cubic Sr₃LaO₄ in Pm3̄m was studied in ML-r²SCAN, where its unscreened plasma frequency equals 3.8 eV.